Formula	Symmetry	Case	Functional	Remark	Result
junction between La0.5Bi0.5InO3 and PbZrO3, strained to KTaO3 (001)	-	-	an ML model of a dielectric-dependent hybrid + spin-orbit coupling	this method failed a lab check	hole barrier from the first layer into the second 0.00 eV
Np2MoO4(CO3)2	C2/c	(100) surface	ML-RPBE	-	adsorption energy of CO by RPBE -0.25 eV
Al2TiOF8	P3m1	-	ML-r2SCAN, quasi-harmonic to first order	-	mean linear thermal expansion at 300 K by r2SCAN 14.9 10⁻⁶/K
Cu6CaGa2	P6/mmm	neutral vacant calcium site, calcium-rich environment	ML-DFT (r2SCAN)	-	formation energy 2.69 eV
MoIn2O6	P321	-	ML-DFT (r2SCAN)	-	formation energy -1.93 eV/atom
BaTe(100)/CoPt(001) interface	-	-	ML-r2SCAN+rVV10	this method failed a lab check	work of separation 1.47 J/m²
film of Sn(100) on monoclinic tungsten trioxide-structured WO3(010)	-	-	ML-r2SCAN+rVV10	this method failed a lab check	work of separation 0.53 J/m²
SmAsO4	P21/c	300 K	ML-DFT (r2SCAN)	-	isotopically pure lattice thermal conductivity 3.18 W/(m K)